# Predictions of a model fitted to DFT for materials that may not exist (not first-principles results)

formula & space group & case & theory & E$_{sol}$ relative to the pure solute element [eV] \\
\hline
arsenic (As) & R-3m & dilute limit of Bi doping & ML-r²SCAN+rVV10 & 0.7 \\